Estimated by a model fitted to DFT

compound, system, theory, remark, result
α-Al2O3, Cl_O-Mn_i complex, ML-estimated HSE06, shallow levels aren't counted, +4/+3 level below the conduction band minimum 6.74 eV
monoclinic HfO2, Na on the Hf site paired with a Hf_i interstitial, surrogate HSE06, shallow levels aren't counted, -2/-3 level below the conduction band minimum 0.17 eV